ML estimates for possibly hypothetical materials:

[ML-r2SCAN with HSE06's shift] amorphous Al72Fe12La10Ba6 oxide (remark: a learned potential made the glass; this method failed a lab check): estimated Tauc gap = 4.7 eV
[an ML model of the study of adsorption in HSE06 (starting from r2SCAN's structures)] Y2CuGeBi(0001) surface (space group No. 194): adsorption energy of CO by HSE06 = -1.5 eV
[ML-r2SCAN+rVV10] KSrNb2O6F (space group Immm): bulk modulus = 87 GPa
[ML-r²SCAN] ScPd2Ga/H-terminated diamond (001) contact: interface energy = 1.3 J/m²
[ML-r2SCAN+rVV10 with HSE06 band edges] In (101)/cubic perovskite-structured KTaO3 (110): electron barrier = -0.6 eV
[ML-r2SCAN with hybrid band edges] Ta0.9Ca0.1O2.35/4H-SiC insulator-semiconductor interface (remark: a learned potential made the glass; this method failed a lab check): electron barrier = 0.3 eV
[ML-r2SCAN+U] Ti4V4Pd3O18 (space group No. 36), at a temperature of 300 K: isotopically pure lattice thermal conductivity = 4 W/(m K)
[ML-r²SCAN] La2IrO5 (space group I4/m): shear modulus = 56 GPa
[ML-r2SCAN+U] C10H26Co3N4O20P4 (space group No. 2): shear modulus = 16 GPa
[an ML model of the study of a defect (r2SCAN, against HSE06's band edges)] BaCeCr3N8 (space group P21), N vacancy (remark: further charges may be stable): defect's formation energy in mid-gap, under the growth that favours it = 0.5 eV
[ML-HSE] BaNb2V3ZnF18 (space group No. 59): electronic permittivity = 2.7
[ML-r2SCAN+D3] amorphous Ga13Se87 (remark: a learned potential made the glass): formation energy = -0.1 eV/atom
[ML-HSE] amorphous LaSiON (25 at.% La, 16 at.% Si, 38.4 at.% O and 20.7 at.% N) (remark: a learned potential made the glass): estimated gap with tail states = 3.8 eV
[ML-r2SCAN+U+rVV10] MoBr2·2H2O (space group No. 12): estimated band gap = 2.1 eV
[an ML model of the study of adsorption in HSE06 (starting from r2SCAN's structures)] indium phosphide (InP) (space group No. 216), (211) face: adsorption energy of S by HSE06 = -0.3 eV
[ML-HSE] Ba3Na2Al3AsS10 (space group No. 166): estimated band gap = 3.2 eV